Task: estimate the ML-r2SCAN+U result for lithium metaplumbate (C2/c).
Answer: estimated energy band gap 1.77 eV

Q: What does ML-r2SCAN+rVV10 give for Ni (001)/wolframite-type InTaO4 (−111) (remark: this method failed a lab check)?
A: The W_sep is 1.72 J m-2.

Q: What does ML-hybrid DFT (HSE06) give for InNbMoO7 (C2)?
A: The estimated energy band gap is 3.73 eV.

Q: What does ML-GW (G0W0@r2SCAN) give for calcium aluminum antimonide (Ca11AlSb9) (Iba2)?
A: The estimated energy band gap is 1.61 eV.

Q: What does ML-r2SCAN with HSE06's shift give for amorphous Fe63B37 oxynitride with 32% N (remark: a learned potential made the glass; this method failed a lab check)?
A: The estimated Tauc optical gap is 3.45 eV.

Task: estimate the ML-r2SCAN+rVV10 with HSE06 band edges result for Rb2ZnCl4 (001) [Pnma] on top of Cu3AsS4 (010) [Pmn21].
Answer: band offset VBM(film) − VBM(substrate) -2.46 eV

Q: What does ML-r2SCAN+rVV10 with HSE06 band edges give for HoNiSb (110) [F-43m] on top of ZnTe (110) [F-43m] (remark: 4f levels left out)?
A: The band offset VBM(film) − VBM(substrate) is 1.10 eV.

Q: What does ML-r2SCAN+rVV10 give for BeO (10-10) [P63mc] on top of Te (10-10) [P3121] (remark: this method failed a lab check)?
A: The W_sep is 0.33 J m-2.

Q: What does ML-r2SCAN+rVV10 give for tin mercury sulfide (SnHg2S3) (Cmc21) (at 300 K)?
A: The κ_L (isotopically pure) is 0.43 W/(m·K).

Task: estimate the ML-r2SCAN+rVV10 result for La3Ge3Pt2Se15 (P63/mmc).
Answer: ΔH_f -0.92 eV per atom

Task: estimate the ML-DFT (r2SCAN) result for the a-SiO2/a-HfO2 interface with Sc–Ta oxide interlayer (cation ratio 50:50, total cation dose 10.9×10¹⁴ cm⁻²) (remark: a learned potential made the glass; this method failed a lab check; the HfO2 is largely crystalline).
Answer: ΔV_T -0.094 V

Task: estimate the ML-r2SCAN+rVV10 result for CuInBPF12 (P-1).
Answer: bulk modulus B_0 18.5 GPa